C2H2Cl2N2PbS2 [P212121] was studied in ML-HSE06, where its estimated bandgap energy equals 3.83 eV.